ML-r2SCAN+U predicts that Ag2Ni3V2O10H2 (C2/m, No. 12) has a mean phonon frequency of 499 cm-1.
ML-r²SCAN predicts that GeOs3Rh2W9 (P2_1/c, No. 14) has a mean phonon frequency of 158 cm-1.
ML-r²SCAN predicts that MnSe (P6_3/mmc, No. 194) has a mean phonon frequency of 133 cm-1.
ML-r²SCAN predicts that PtPd2Ti (Pnma, No. 62) has a mean phonon frequency of 150 cm-1.
ML-r²SCAN gives Y2Ca5Na2Sb6 (Pnma, No. 62) a mean phonon frequency of 130 cm-1.
ML-r2SCAN+rVV10 predicts that SnGeSiS6 (P-1) has a mean phonon frequency of 248 cm-1.
ML-r²SCAN predicts that MgP2O6 (Pnma, No. 62) has a mean phonon frequency of 540 cm-1.
ML-r²SCAN gives TiAs (P6_3/mmc, No. 194) a mean phonon frequency of 202 cm-1.
ML-r²SCAN predicts that Ba2CaAl2O6 (C2/m, No. 12) has a mean phonon frequency of 345 cm-1.
ML-r²SCAN predicts that MnIn2Pd2S6 (C2/m) has a mean phonon frequency of 185 cm-1.
ML-r²SCAN predicts that V7YCaO20 (C2/c, No. 15) has a mean phonon frequency of 402 cm-1.
ML-r2SCAN+U gives Al3LaSrO7 (Cmm2, No. 35) a mean phonon frequency of 410 cm-1.